Surrogate-model predictions

[ML-r2SCAN+rVV10] MoSi2(001)/Bi2O2Te(101) interface (remark: this method failed a lab check: work of separation): work of separation = 1.11 J/m^2
[ML-r2SCAN+rVV10] I4/mcm Pt3Ge(101) on Pm-3m TbMg(110): work of separation = 3.63 J/m^2
[ML-r2SCAN+rVV10] ScPtSb(110)/InSb(110) interface: work of separation = 1.69 J/m^2
[ML-r2SCAN+rVV10] P4/nmm TaMoN(001) on Fm-3m ScS(100): work of separation = 1.03 J/m^2
[ML-r2SCAN+rVV10] P6/mmm YCu5(0001) on P41212 SiO2(101) (remark: this method failed a lab check: work of separation): work of separation = 1.5 J/m^2
[ML-r2SCAN+rVV10] Fm-3m Cu(111) on Im-3m Li(111): work of separation = 1.97 J/m^2
[ML-r2SCAN+rVV10] Pd2Si(0001)/cubic GaN(111)A interface (remark: this method failed a lab check: work of separation): work of separation = 3.38 J/m^2
[ML-r2SCAN+rVV10] Pm-3m BaZrO3(100) on Pm-3m Mg3NF3(100): work of separation = 2.68 J/m^2
[ML-r2SCAN+rVV10] Hf2Si(211)/PrMg2(111) interface: work of separation = 2.34 J/m^2
[ML-r2SCAN+rVV10] TiAl3(101)/LaSn3(100) interface: work of separation = 2.43 J/m^2
[ML-r2SCAN+rVV10] ZrRh3(111)/TaS2(0001) interface: work of separation = 2.66 J/m^2
[ML-r2SCAN+rVV10] TaAs2(10-1)/Cd(10-10) interface: work of separation = 1.02 J/m^2
[ML-r2SCAN+rVV10] Zr5Al3C(0001)/RbLuSe2(0001) interface (remark: this method failed a lab check: work of separation): work of separation = 0.64 J/m^2
[ML-r2SCAN+rVV10] PrH2(111)/MgAg(110) interface: work of separation = 1.25 J/m^2
[ML-r2SCAN+rVV10] CaTi2O4(001)/TaNi3(100) interface: work of separation = 2.74 J/m^2
[ML-r2SCAN+rVV10] NbIr3(111)/Nb2O5(100) interface (remark: this method failed a lab check: work of separation): work of separation = 2.15 J/m^2
[ML-r2SCAN+rVV10] Nb3B4(001)/YCuS2(100) interface (remark: this method failed a lab check: work of separation): work of separation = 1.65 J/m^2
[ML-r2SCAN+rVV10] MnAs(10-10)/PbF2(111) interface (remark: this method failed a lab check: work of separation): work of separation = 0.63 J/m^2
[ML-r2SCAN+rVV10] Pmmn Ag3Sn(001) on Cmcm CrB(021): work of separation = 3.3 J/m^2
[ML-r2SCAN+rVV10] Pm-3m YMg(110) on Fm-3m ScB12(110): work of separation = 4.28 J/m^2
[ML-r2SCAN+rVV10] Ti2N(110)/Nb3Pt(111) interface: work of separation = 4.59 J/m^2
[ML-r2SCAN+rVV10] Pd(100)/PtSb(10-10) interface: work of separation = 2.81 J/m^2
[ML-r2SCAN+rVV10] Pm-3m TiRe(110) on Fm-3m K2Pt(110) (remark: this method failed a lab check: work of separation): work of separation = 2 J/m^2
[ML-r2SCAN+rVV10] P63/mmc TiSe(10-10) on Pm-3n Nb3Au(100): work of separation = 2.33 J/m^2
[ML-r2SCAN+rVV10] RuAl(110) on CaSnO3(001) (orthorhombic perovskite structure) (remark: this method failed a lab check: a work of adhesion's change between two substrates): work of separation = 2.22 J/m^2
[ML-r2SCAN+rVV10] Cmcm ZrSi2(001) on Pnma Ni2Si(100): work of separation = 3.6 J/m^2
[ML-r2SCAN+rVV10] R-3m PtTe(0001) on I4/mcm Zr2Ni(110): work of separation = 2.4 J/m^2
[ML-r2SCAN+rVV10] P63/mmc V2AlC(0001) on F-43m ScNiBi(110) (remark: this method failed a lab check: work of separation): work of separation = 3.2 J/m^2
[ML-r2SCAN+rVV10] In(001)/CoSn(10-10) interface: work of separation = 2.05 J/m^2
[ML-r2SCAN+rVV10] Ni3Se2(10-11)/KSnAs(10-10) interface (remark: this method failed a lab check: work of separation): work of separation = 0.69 J/m^2
[ML-r2SCAN+rVV10] NdMg2(100)/HoHg(110) interface: work of separation = 2 J/m^2
[ML-r2SCAN+rVV10] TbMg(110)/4H SiC(10-10) interface (remark: this method failed a lab check: work of separation): work of separation = 3.21 J/m^2